{"formula": "monoclinic YSI", "sg": "No. 14", "case": "(010)-oriented surface, from the bulk band edges", "xc": "ML-HSE06 hybrid DFT", "electron affinity [eV]": 3.6}
{"formula": "ScAlP2", "sg": "Pna21", "xc": "ML-HSE06 hybrid DFT", "estimated least direct gap [eV]": 2.4}
{"formula": "orthorhombic RuPd₅Sc₂", "sg": "No. 55", "xc": "ML-r2SCAN meta-GGA", "daylight through a 10 nm film [%]": 16}
{"formula": "V3Si2As2RhO16", "sg": "P1", "xc": "ML-r2SCAN with spin–orbit coupling", "valence spin splitting [meV]": 0.7}